ML estimates

## Cs5Sr3Mg2V5Se20 (space group P-1)
ML-HSE results
optical dielectric constant: 5.06

## tetragonal K2(NO3)(N3) (space group P-42_1m)
ML-r²SCAN results
r2SCAN-calculated ε_inf: 2.48

## monoclinic FeNiF5 (space group C2/c)
ML-r2SCAN+U and HSE06 results
optical dielectric constant: 2.51

## orthorhombic CaTi2O5 (space group Cmcm)
ML-r2SCAN+U and HSE06 results
optical dielectric constant: 4.26

## orthorhombic Ca2Ga2S5 (space group Pbca)
ML-r²SCAN results
r2SCAN-calculated ε_inf: 5.20

## orthorhombic Ca5Bi4Pb5S16 (space group Pna2_1)
ML-HSE results
optical dielectric constant: 8.7

## orthorhombic Ba3Sn4Ge2 (space group Pnma)
ML-HSE results
optical dielectric constant: 14.6

## RbAg3Se2 (space group P4/ncc)
ML-r²SCAN results
r2SCAN-calculated ε_inf: 7.48

## cubic Ca2MgAsP (space group I-43m)
ML-r2SCAN and r2SCAN+rVV10 results
optical dielectric constant: 7.39

## rhombohedral Lu3Pa3Te4Se8 (space group R-3m)
ML-r2SCANh results
optical dielectric constant: 8.2

## trigonal HgCoTeO6 (space group P-31c)
ML-HSE results
optical dielectric constant: 5.42

## NaMg2GaTe4 (space group Pc)
ML-HSE results
optical dielectric constant: 5.34